Task: estimate the ML-r2SCAN result for ScRe2CuAs (P4/mmm).
Answer: C_abs/V of a small sphere in water (400–700 nm) 11.6 μm²/μm³

Q: What does ML-r2SCAN give for Ti6In2O (C2/m)?
A: The C_abs/V of a small sphere in water (400–700 nm) is 14.7 μm²/μm³.

Q: What does ML-r2SCAN give for Y3Ir2Si3 (Cmcm)?
A: The C_abs/V of a small sphere in water (400–700 nm) is 14.9 μm²/μm³.

Q: What does ML-r2SCAN give for La10Ag9Pd4Au12 (Pc)?
A: The C_abs/V of a small sphere in water (400–700 nm) is 22.4 μm²/μm³.